A fitted model's guesses for materials that may not exist (not simulated directly):

Crystal & Theory & Remark & Average distance between bonded atoms [angstrom] \\
\hline
amorphous 60SiO$_{2}$–24ZrO$_{2}$–16CaO (mol%) & ML-r2SCAN+rVV10 & a learned potential made the glass & 1.926 \\
a-Hf$_{0.72}$Ge$_{0.28}$O$_{0.762}$N$_{0.825}$ & ML-r2SCAN+rVV10 & a learned potential made the glass & 2.087 \\
a-Ni$_{82}$N$_{12}$H$_{6}$ (mass density 2.609 g cm⁻³) & ML-r2SCAN+rVV10 & a learned potential made the glass & 2.149 \\
a-Si$_{0.78}$Al$_{0.22}$O$_{1.62}$N$_{0.18}$ & ML-r2SCAN+rVV10 & a learned potential made the glass & 1.666 \\
amorphous 87B$_{2}$O$_{3}$–13Nb$_{2}$O$_{5}$ (mol%) & ML-r2SCAN+rVV10 & a learned potential made the glass & 1.510 \\
amorphous 48.6Bi$_{2}$O$_{3}$–41.9B$_{2}$O$_{3}$–9.5TeO$_{2}$ (mol%) & ML-r2SCAN+rVV10 & a learned potential made the glass & 2.042 \\
amorphous 59.2TiO$_{2}$–28.9La$_{2}$O$_{3}$–12Ta$_{2}$O$_{5}$ (mol%) & ML-r2SCAN+rVV10 & a learned potential made the glass & 2.225 \\
amorphous 43.5Ga$_{2}$O$_{3}$–33.3Al$_{2}$O$_{3}$–8.3In$_{2}$O$_{3}$–14.8SiO$_{2}$ (mol%) & ML-r2SCAN+rVV10 & a learned potential made the glass & 1.873 \\
a-Zn$_{0.36}$Ta$_{0.35}$La$_{0.23}$Y$_{0.06}$O$_{0.818}$N$_{0.568}$ & ML-r2SCAN+rVV10 & a learned potential made the glass & 2.193 \\
Hf$_{33}$Nb$_{41}$C$_{26}$ metallic glass (mass density 3.210 g cm⁻³) & ML-r2SCAN+rVV10 & a learned potential made the glass & 2.316 \\
amorphous Zr37Al24Y23Hf16 oxide & ML-r2SCAN+rVV10 & a learned potential made the glass & 2.115 \\
a-Sb$_{14}$As$_{5}$P$_{81}$ & ML-r2SCAN+rVV10 & a learned potential made the glass & 2.349 \\
Zr$_{58}$Ni$_{29}$Al$_{13}$ metallic glass & ML-r²SCAN & a learned potential made the glass & 2.972 \\
a-B$_{14}$S$_{50}$Te$_{36}$ & ML-r2SCAN+rVV10 & a learned potential made the glass & 2.346 \\
amorphous B56Ca44 oxide & ML-r2SCAN+rVV10 & a learned potential made the glass & 2.026 \\
amorphous 44.8ZrO$_{2}$–33.9SiO$_{2}$–15.2Al$_{2}$O$_{3}$–6.1B$_{2}$O$_{3}$ (mol%) & ML-r2SCAN+rVV10 & a learned potential made the glass & 1.886 \\